Calculated results with some random noise added

α-quartz SiO2 in P3221, Hf at a site normally held by Si adjacent to an interstitial H atom by approximate HSE06 → complex binding energy for total charge +1 0.1 eV
4H-SiC, B_C substitution paired with a Mg_Si substitution by approximate HSE06 (remark: B_C–Mg_Si can rearrange into a lower defect) → defect-pair binding energy for B_C(-1) + Mg_Si(-2) → B_C–Mg_Si(-3) -1.48 eV
alpha-Al2O3 in R-3c, Si on Al's site next to interstitial O by approximate HSE06 → binding energy, neutral complex from neutral partners 3.69 eV
HfO2 in Pca21, first-neighbour pair formed by Si substituting for Hf and a vacancy left by a missing Hf atom by approximate HSE06 (remark: the host may rearrange around Si_Hf–v_Hf(0); the host may rearrange around Si_Hf–v_Hf(-2)) → 0/-2 level, VBM-referenced 1.88 eV
wurtzite GaN, Sc_Ga-Ga_i pair by approximate HSE06 (remark: the host may rearrange around Sc_Ga–Ga_i(0)) → binding energy of the neutral pair 0.56 eV
β-Ga2O3, single Al atom replacing Ga in the first coordination shell of a vacancy on the Ga sublattice by approximate HSE06 (remark: the host may rearrange around Al_Ga–v_Ga(-2); Al_Ga–v_Ga can rearrange into a lower defect; the host may rearrange around v_Ga(-2); v_Ga can rearrange into a lower defect) → defect-pair binding energy for Al_Ga(0) + v_Ga(-2) → Al_Ga–v_Ga(-2) 0.12 eV
c-BN, complex of the Mg-on-B substitution and a single H interstitial at nearest-neighbour separation by approximate HSE06 → binding energy for all-neutral constituents 4.41 eV